Substitutional Al on the Sc site (AlSc) in Sc2O3 [Ia-3] was studied in ML-r2SCAN meta-GGA (remark: further charges may be stable), where its (0/-1) acceptor level above the valence band equals 5.4 eV.

SrGeP2 [P4_12_12] was studied in ML-HSE06 with spin-orbit coupling, where its estimated bandgap energy equals 1.5 eV.

Mg2Ge3Rh3 [R-3] was studied in ML-r2SCAN meta-GGA, where its incompressibility equals 132 GPa.

Ba3Ca2Hf2N6 [C2/c] was studied in ML-HSE06 hybrid DFT, where its electronic contribution to the dielectric constant equals 5.4.

Within ML-r2SCAN meta-GGA, the amorphous HfO2–largely disordered PtCo interface, interfacial oxygen 7 nm⁻² (remark: a learned potential made the glass) is found to have a W_sep (unrelaxed) of 2.4 J/m^2.

Within ML-HSE06 hybrid DFT, HfZrNbAl [Amm2] is found to have an estimated bandgap energy of 0.0 eV.

Within ML-HSE06 hybrid DFT, the (100) surface of AgY(SO4)2 [C2/m] (from the bulk band edges) is found to have an ionisation energy of 8.7 eV.

Within ML-r2SCAN meta-GGA, ZrAgSn6 [R-3m] is found to have an ω_p of 4.6 eV.

Within ML-r2SCAN on a learned potential's paths, diffusion of interstitial Au in Ba6Au3N2 [I4/mmm] (path: the easiest) is found to have a migration barrier E_m of 0.4 eV.

Within ML-r2SCAN meta-GGA, LaAc2NpO8(001) surface [P2/m] (from the bulk band edges) is found to have an ionisation energy of 5.5 eV.

a film of hexagonal GaN(11-20) on CaSb2O6(10-12) was studied in ML-r2SCAN+rVV10 with HSE06 band edges, where its valence band discontinuity ΔE_v (positive if higher in GaN) equals 2.6 eV.

Within ML-r2SCAN with hybrid band edges, an amorphous Nb0.6Ge0.4O2.3/GaN gate stack (remark: a learned potential made the glass; this method failed a lab check) is found to have a conduction band discontinuity ΔE_c (positive if higher in Nb0.6Ge0.4O2.3) of 1.1 eV.

Li(110) on Pt2Si(101) (ThH2 structure) was studied in ML-r2SCAN+rVV10 (remark: this method failed a lab check), where its ideal work of separation equals 2.6 J/m^2.

SmSc10In2Rh10Au2(110) surface [F-43m] was studied in ML-r2SCAN meta-GGA, where its electron work function equals 3.8 eV.

Within ML-r2SCAN meta-GGA, Rb3YNb2Ge2O12 [P-3m1] is found to have a valence-band hole effective mass of 3 mₑ.

Within ML-r2SCAN+rVV10, a neutral S vacancy defect (VS) in SrMo3S4 [P-1] (S-rich) is found to have a defect formation enthalpy ΔH_f of 3.7 eV.

Within ML-r2SCAN+rVV10, K(110) on top of LiYF4(112) (remark: this method failed a lab check) is found to have an ideal work of separation of 0.3 J/m^2.

Substitutional Cl on the O site (ClO) in Bi2(SeO3)2(SeO4) [C2/c] was studied in ML-r2SCAN with HSE06 band edges (remark: further charges may be stable), where its (+1/0) donor level above the valence band equals 2.4 eV.

the KTaxNb1−xO3 (x = 0.25)–KNbO3 heterointerface (substrate: NaNbO3(001)) was studied in an ML model of a dielectric-dependent hybrid + SOC (remark: this method failed a lab check), where its valence band discontinuity ΔE_v (positive if higher in KTa0.25Nb0.75O3) equals 0.0 eV.

Within ML-r2SCAN+rVV10, AuSn(10-10) deposited on Ta(100) (remark: this method failed a lab check) is found to have an ideal work of separation of 3.2 J/m^2.

LiLuCr2O8 [P-1] was studied in ML-HSE06 hybrid DFT, where its electronic contribution to the dielectric constant equals 3.8.

amorphous Ge–Te (4 at.% Ge and 96 at.% Te) was studied in ML-r2SCAN with HSE06's shift (remark: a learned potential made the glass; this method failed a lab check), where its estimated Tauc gap equals 0.5 eV.

Within ML-r2SCAN meta-GGA, BaMg4TiCo4InSb6 [P3m1] is found to have an incompressibility of 67 GPa.

Within ML-r2SCAN meta-GGA, the amorphous Al2O3–crystalline Ta3Ni interface (remark: a learned potential made the glass) is found to have a W_sep (unrelaxed) of 3.3 J/m^2.

Within ML-r2SCAN meta-GGA, BeTe(001) with a RhAs overlayer is found to have an energy per unit interface area of 0.9 J/m^2.

amorphous Ge–As–Te (23 at.% Ge, 33 at.% As and 44 at.% Te) was studied in ML-r2SCAN+D3 (remark: a learned potential made the glass), where its estimated band gap E_g excluding band-tail states equals 1.0 eV.

A Te-on-Ga antisite defect (TeGa) in Ga2SiTe [I-42d] was studied in ML-r2SCAN+rVV10 with HSE06 band edges (remark: further charges may be stable), where its (+1/0) donor level above the valence band equals 0.2 eV.

A neutral Ta vacancy defect (VTa) in TaRh5 [Cmmm] (Ta-rich) was studied in ML-r2SCAN meta-GGA, where its defect formation enthalpy ΔH_f equals 4.8 eV.

Ba2PtAg3(010) surface [Fmmm] was studied in ML-r2SCAN meta-GGA, where its surface energy equals 0.6 J/m^2.

Within an ML model of a dielectric-dependent hybrid + SOC, BiAl0.75Sc0.25O3/YIn0.75Lu0.25O3 on CaSnO3(001) (remark: this method failed a lab check) is found to have a valence band discontinuity ΔE_v (positive if higher in BiAl0.75Sc0.25O3) of 0.3 eV.

Within ML-r2SCAN+rVV10, the (100) surface of Cu2Mg2O3 [P4/mmm] is found to have an electron work function of 4.0 eV.

ZnO(10-10) with a ZrPt3 overlayer was studied in ML-r2SCAN with HSE06 band edges (remark: this method failed a lab check), where its n-type barrier height equals -0.1 eV.